According to ML-HSE06, C20H22AuF6N2O6Sb in P-1 has a birefringence magnitude of 0.242.
According to ML-HSE06, C8H4FeO4 in P2/c has a birefringence magnitude of 0.208.
At the ML-r²SCAN level, Na3Y2(BO3)3 in Amm2 shows a birefringence magnitude of 0.032.
At the ML-r²SCAN level, Mn2Pb3O7 in P2_12_12_1 shows a birefringence magnitude of 0.123.
According to ML-r²SCAN0, of the electrons alone, at long wavelengths, CsBiHf2O6 in P-31m has a birefringence magnitude of 0.207.
At the ML-HSE06 level, Ba6Be3GaN7 in P6_3/mcm shows a birefringence magnitude of 0.087.
At the ML-r²SCAN, of the electrons alone, at long wavelengths level, Sr4Si10O23Cl2 in C2 shows a birefringence magnitude of 0.014.
According to ML-HSE06, lithium peroxide in P-62m has a birefringence magnitude of 0.269.
At the ML-r²SCAN and r²SCAN+rVV10 level, beryllium diphosphide in P-3m1 shows a birefringence magnitude of 0.109.
According to ML-r²SCAN, Sr2Nb2TeO10 in Pbca has a birefringence magnitude of 0.113.
At the ML-r²SCAN and r²SCAN+rVV10 level, I2SbAs in I-42d shows a birefringence magnitude of 0.340.
At the ML-r²SCAN and r²SCAN+rVV10 level, CdInSiAs3 in Pna21 shows a birefringence magnitude of 0.049.
According to ML-HSE06, Na3Li2ReO6 in C2/m has a birefringence magnitude of 0.106.
According to ML-r²SCAN and r²SCAN+rVV10, Sr2ZnSb2 in Ibam has a birefringence magnitude of 0.297.
According to ML-r²SCANh, of the electrons alone, at long wavelengths, Ca5Ta2O10 in Cmc2_1 has a birefringence magnitude of 0.032.
At the ML-r²SCAN, of the electrons alone, at long wavelengths level, CaLa2Hf3Ge7O24 in Cmmm shows a birefringence magnitude of 0.028.
At the ML-PBEsol+U level, Sr6Os3O14 in P3 shows a birefringence magnitude of 0.150.
According to ML-HSE06, Na2Ti(OH)6 in P2_1/c has a birefringence magnitude of 0.049.
At the ML-HSE06 level, MgMnIrO6 in P312 shows a birefringence magnitude of 0.858.
At the ML-HSE06 level, PdMo2O6 in C2/c shows a birefringence magnitude of 0.372.
According to ML-r²SCAN+U and HSE06, CrBiF6 in R-3 has a birefringence magnitude of 0.032.
According to ML-r²SCAN+rVV10 and HSE06, Ba3Ra2Cl10 in P63/mcm has a birefringence magnitude of 0.014.
At the ML-r²SCAN+U and HSE06 level, PdWF6 in R-3 shows a birefringence magnitude of 0.055.
According to ML-HSE06, Li8AsO6 in P-1 has a birefringence magnitude of 0.025.